Machine-learning estimates for possibly hypothetical materials (not simulated directly).

ML-r2SCAN+rVV10 run on cubic sodium oxide (111)/rhombohedral Sb2TeSe2 (0001) junction (remark: this method failed a lab check) finished: interfacial work of separation = 0.29 J/m2
an ML model of a learned potential run on Te51As25Ge24 glass finished: mass density (ρ) = 5.17 g/cc